ML estimates (not first-principles results)

Formula, Space group, Theory, Total (electronic + ionic) dielectric constant
trigonal Cs2PoF6, P-3m1, ML-r²SCAN and HSE06, 8.4
orthorhombic K3Ta2NbCu6Se12, Ama2, ML-r²SCAN and r²SCAN+rVV10, 8.4
monoclinic LaV3SnSbO13, P2/m, ML-r²SCAN, 14.0
Ba2XeI4Br2, Pmc21, ML-r²SCAN and r²SCAN+rVV10, 9.5
hexagonal CaSb4O11, P6322, ML-r²SCAN, 10.6
rhombohedral Mg3WO6, R-3, ML-r²SCAN, 20.0
triclinic Be(AsF6)F, P-1, ML-r²SCAN, 3.91
CaTmCuO3, P-3, ML-r²SCAN, 11.0
orthorhombic ZnCoNi3B2F16, Cmc21, ML-r²SCAN+U and HSE06, 4.96
tetragonal ordered Sr0.8Ca0.2F2, I4/m, ML-r²SCAN, 6.9
triclinic RbHo8Tl7Se16, P1, ML-r²SCAN and r²SCAN+rVV10, 22.1
Co4MgMn3O12, P-1, ML-r²SCAN+U and HSE06, 12.5
orthorhombic Sr2Si, Pnma, ML-HSEsol, 23.5
monoclinic CsTmGeTe4, C2/c, ML-r²SCAN and r²SCAN+rVV10, 11.3
rhombohedral CrO3, R3c, ML-r²SCAN, 7.3
Al2SiO5, Cmcm, ML-r²SCANh, 9.6
trigonal BaInReO6, P-31c, ML-r²SCAN, 20.0
cubic BaCl2, Fm-3m, ML-r²SCAN and r²SCAN+rVV10, 6.6
triclinic PdSi3As2, P1, ML-r²SCAN, 23.7
monoclinic Dy(HF)(AlF4)2F, P21/m, ML-r²SCAN, 6.38
Ca6Zr3Ti2SnN12, Fdd2, ML-r²SCAN, 53.3
triclinic CrNbWO7, P-1, "ML-r²SCAN+U, with HSE06's ε∞", 16.6
tetragonal BaSrLaSmS3O3, P4, ML-r²SCAN+U and HSE06, 15.4
monoclinic K3Tm(PO4)2, P21/m, ML-r²SCANh, 8.6
AgNbO3, R3c, ML-HSE, 50.9
orthorhombic La2Al2GeTe8, Cmc21, ML-r²SCAN, 16.0
monoclinic Na2GeIr2S6, C2/m, ML-r²SCAN, 12.3
cubic CrGe53, F-43m, ML-r²SCAN, 18.1
Li2Zn2S3, P42/nmc, ML-r²SCAN, 9.3
monoclinic C6H7Br2NO, P21/c, ML-r²SCAN, 4.31
monoclinic CuPdF4, C2/m, ML-r²SCAN, 5.76
monoclinic C4H10ONBr, P21/c, ML-r²SCAN, 4.43